{"compound": "Ba9La14Se32Zn45 glass", "method": "ML-r2SCAN+rVV10", "remark": "a learned potential made the glass", "gravimetric density [g/cm3]": 5.65}
{"compound": "WO3-SnO2-Al2O3 glass (33 mol% SnO2 and 6.4 mol% Al2O3, balance WO3)", "method": "ML-r2SCAN+rVV10", "remark": "a learned potential made the glass", "gravimetric density [g/cm3]": 5.65}
{"compound": "amorphous Zr50Al20Ga19P11 oxide", "method": "ML-r2SCAN+rVV10", "remark": "a learned potential made the glass", "gravimetric density [g/cm3]": 4.61}
{"compound": "amorphous Ge52As17S25Te6", "method": "ML-r2SCAN+rVV10", "remark": "a learned potential made the glass", "gravimetric density [g/cm3]": 4.49}
{"compound": "Y2O3-Ta2O5 glass (39 mol% Ta2O5, balance Y2O3)", "method": "ML-r2SCAN+rVV10", "remark": "a learned potential made the glass", "gravimetric density [g/cm3]": 6.62}
{"compound": "Nb0.76Ge0.24O2.38 glass", "method": "ML-r2SCAN+rVV10", "remark": "a learned potential made the glass", "gravimetric density [g/cm3]": 4.02}
{"compound": "Ge16Se41Si43 glass", "method": "ML-r2SCAN+rVV10", "remark": "a learned potential made the glass", "gravimetric density [g/cm3]": 3.63}
{"compound": "amorphous Si70Ga16Hf8Ti6 oxide", "method": "ML-r2SCAN+rVV10", "remark": "a learned potential made the glass", "gravimetric density [g/cm3]": 3.06}